All values below are estimates from a machine-learned model of what the named method would give, not calculations or measurements. Some random noise has been added.

Checked the ML-DFT-r2SCAN interfacial dopant segregation energy for interstitial fluorine placed at the PdGa5-on-Si(100) interface (remark: an idealized interface) and got -1.32 eV.
As for the C_{i}–Ag_{Ge} center in diamond-cubic Ge, the binding energy E_b for neutral defects (> 0 is attractive) with ML-DFT-HSE06 comes out at 1.7 eV.
Estimated pairing energy for neutral pair from neutral constituents (energy cost of separating the pair) for sulfur at an interstitial site next to tungsten at an interstitial site (S_i–W_i) in zinc blende SiGe (F-43m, No. 216, ordered alloy phase) (ML-DFT-HSE06): about 0.7 eV.
The value we adopt for the ML-DFT-HSE06 binding energy of the complex for neutral pair from neutral constituents (positive means attraction) of an antimony substitutional on germanium paired with a ruthenium substitutional on silicon (SbGe–RuSi) in zinc blende Si0.5Ge0.5 (ordered alloy) is 1.4 eV.
[ML-DFT-HSE06] The binding energy (positive if they attract) (between neutral defects) for Bi on O's site next to Fe on Ga's site in β-Ga2O3 (C2/m) is 0.89 eV.
Question: For interstitial O next to interstitial S in zinc-blende SiGe (F-43m, an ordered alloy), what is the binding energy E_b (isolated defects minus complex) for neutral pair from neutral constituents in ML-DFT-HSE06? Answer: about 0.7 eV.
ML-DFT-HSE06 trapping energy (energy released when the neutral cluster binds one more neutral interstitial) for a single CV defect in elemental silicon-I with the chromium interstitial attached: about 3.97 eV.
For reference, the ML-DFT-HSE06 binding energy E_b (energy cost of separating the pair) for neutral pair from neutral constituents for a N-for-Se substitution paired with B in an interstitial position in 2H-tungsten diselenide is 2.1 eV.
In the ML-DFT-r2SCAN description of a single vanadium interstitial at the interface that Si(100) forms with amorphous B0.9Hf0.1O1.55 (remark: an idealized interface; a learned potential made the glass), the interfacial segregation energy is 0.2 eV.
